Surrogate-model predictions

According to estimated r2SCAN+rVV10, Pd4Se(001) [P-421c] on an yttrium nitride (100) [Fm-3m] substrate (remark: this method failed a lab check: work of separation) has a work of separation of 2.3 J/m². According to estimated r2SCAN+rVV10, Ir3Ge7(110) [Im-3m] on a RbYS2(10-14) [R-3m] substrate (remark: this method failed a lab check: work of separation) has a work of separation of 0.7 J/m². At the estimated r2SCAN+rVV10 level, Fm-3m Al(111) on Cmcm CrB(010) shows a work of separation of 4.3 J/m². At the estimated r2SCAN+rVV10 level, molybdenum monocarbide (11-20) [P-6m2] on a TaNi2(112) [I4/mmm] substrate shows a work of separation of 4.5 J/m². At the estimated r2SCAN+rVV10 level, P-3m1 MgBe2N2(0001) on Fm-3m Mg2Si(111) shows a work of separation of 0.6 J/m². At the estimated r2SCAN+rVV10 level, P4/mmm NbIr(100) on Cmce FeSi2(010) (remark: this method failed a lab check: work of separation) shows a work of separation of 3.7 J/m². At the estimated r2SCAN+rVV10 level, Im-3m K(100) on P-3m1 MgI2(0001) (remark: this method failed a lab check: work of separation) shows a work of separation of 0.2 J/m². According to estimated r2SCAN+rVV10, tungsten(111) [Pm-3n] on a molybdenum(111) [Im-3m] substrate has a work of separation of 5.7 J/m². At the estimated r2SCAN+rVV10 level, zirconium monotelluride (10-11) [P-6m2] on a Pt2B(0001) [P63/mmc] substrate shows a work of separation of 3.3 J/m². According to estimated r2SCAN+rVV10, P42/mnm RuO2(100) on Fm-3m NbN(100) has a work of separation of 3.1 J/m². According to estimated r2SCAN+rVV10, a thallium(0001) coating on CrB-structured vanadium monoboride (111) (remark: this method has passed no lab check, and failed one on pairs that react) has a work of separation of 1.6 J/m². According to estimated r2SCAN+rVV10, ditantalum silicide (101) [I4/mcm] on a tantalum hemicarbide (0001) [P-3m1] substrate has a work of separation of 4.8 J/m².